Surrogate-model predictions

Formula  Symmetry  Case  Functional  Remark  Result
α-quartz SiO2  -  single C interstitial and substitutional F on the O site side by side  ML-estimated HSE06  shallow levels aren't counted  (+2/+1) level measured from the valence band maximum 1.17 eV
bixbyite In2O3  -  nearest-neighbour pair of substitutional Se on the O site and an interstitial Ni atom  ML-HSE06  shallow levels aren't counted  (+6/+4) level measured from the valence band maximum 0.17 eV
monoclinic HfO2  P21/c  interstitial Cu next to interstitial Mn  surrogate HSE06  shallow levels aren't counted  +2/+1 charge-state transition energy above the VBM 3.22 eV
4H-SiC  -  single Sr atom replacing C immediately neighbouring Lu occupying one C site  ML-predicted HSE06  shallow levels aren't counted  thermodynamic charge transition level (-1/-2) from the valence band 2.61 eV
hexagonal GaN  -  Ga monovacancy next to the V_Ga defect  ML-predicted HSE06  shallow levels aren't counted  (-1/-2) level measured from the valence band maximum 1.7 eV
zinc-blende ZnSe  F-43m  Fe_i interstitial beside a Cu_i interstitial  estimated HSE06  shallow levels aren't counted  transition level for +2/+1 relative to the VBM 1.18 eV
wurtzite AlN  P63mc  nearest-neighbor pair of an extra, interstitial chlorine atom and a hafnium atom occupying an aluminum site  surrogate HSE06  shallow levels aren't counted  ε(+2/+1) referenced to the valence band edge 2.33 eV
rock-salt MgO  -  S_O-Cu_i pair  ML-estimated HSE06  shallow levels aren't counted  +1/-1 level relative to the VBM 5.75 eV
fluorite CeO2  -  niobium atom occupying a cerium site beside an iodine atom occupying an oxygen site  ML-predicted HSE06  shallow levels aren't counted  +6/+4 level relative to the VBM 0.17 eV
C  Fd-3m  interstitial Cu next to interstitial Li  ML-HSE06  shallow levels aren't counted  position of the +1/0 level above the VBM 2.76 eV
rhombohedral perovskite LaAlO3  -  nearest-neighbor pair of Hf in place of one Al atom and Ag substituting for La  surrogate HSE06  shallow levels aren't counted  0/-1 thermodynamic level (from VBM) 0.97 eV
monoclinic ZrO2  -  silver replacing a zirconium atom paired with yttrium on the zirconium site  surrogate HSE06  shallow levels aren't counted  transition level above valence band (0/-1) 0.88 eV
bixbyite Sc2O3  -  Fe_Sc-F_i complex  ML-estimated HSE06  shallow levels aren't counted  ε(+1/0) − E_V 0.86 eV
hafnon, HfSiO4  -  complex of Be occupying one Hf site and Al at a site normally held by Si at nearest-neighbour separation  ML-estimated HSE06  shallow levels aren't counted  transition level above valence band (-2/-3) 2.11 eV
HfZrO4  Pc  Ca_Zr-Y_Hf complex, an ordered alloy  ML-estimated HSE06  shallow levels aren't counted  0/-1 ionization level above the VBM 0.92 eV
zinc-blende SiGe  F-43m  tin at a germanium site beside palladium substituting for germanium, an ordered alloy  ML-HSE06  shallow levels aren't counted  E(0/-1) − E_VBM 0.62 eV